Estimates, from a fitted model

# ML-estimated volume per atom [Å³]; ML-estimated thermal conductivity [W m⁻¹ K⁻¹]
Mo₂Sb₃ 21.2 5.4
P-1 NiRu5Cs17O16 25.8 0.79
RbLiH₄Cr₂N₂O₆ 11.75 1.4
CsLiMo3S10 25.1 1.8
CsCaAlGe₃O₉ 15.27 2.0
Pnma TeCs8S2O12 23.0 0.56
WSi₄ 14.01 24
C₉.₉₂Ga₀.₀₈H₁₉NO₆ 8.59 2.5
Cmce As₀.₂Si₀.₈ 20.4 17
BaH₅ClO₃ 11.82 1.4
TiBi₂BrClO₈ 16.16 0.8
Ni₁₀H₂₂N₁₇ 8.06 7.7
R3 HCoN₃O₆ 11.45 1.8
MnInCu1.94Au0.06 14.91 44
Im3̄ Rb₆Ba₄Cu₁₂Sr₁₃ 42.7 13
GaH₁₁C₄O₂P₂ 10.52 1.8
Nd2Pb2S5 24.5 0.9
La₁₀H₄S₁₄O₃ 20.7 1.5
Bi₂Os 24.4 2.8
LiTiVO₅ 11.72 3.2
Cr₂V₄Pb₃Se₁₆ 23.3 0.72
FeORh₂ 12.07 24
BeMoTeO₆ 12.63 2.2
Ca₂SnF₆ 14.48 1.7
Ba₂Sb₂Se 35.6 0.9
P1̄ LaMnFe₂O₆ 11.24 3.7
CsTiPO₅ 14.70 2.0
H3C7Br2O4F 13.47 1.9
Gd₂S₆W 21.7 1.7
I4/mmm BRh₂Ge₂ 13.42 16
Mn₂CoP₂H₂O₉ 10.61 2.3
P6₃/mmc MnTeIr 19.50 7.4